Calculated results with some random noise added

With approximate HSE06, we obtain for a Cu_i interstitial in monoclinic HfO2 a thermodynamic +1/-1 level above the valence band of 4.55 eV.